compound, space group, functional, Fermi-level DOS including spin-orbit effects [per eV per atom]
TaHfIr6, P4/mmm, ML-r2SCAN, 0.45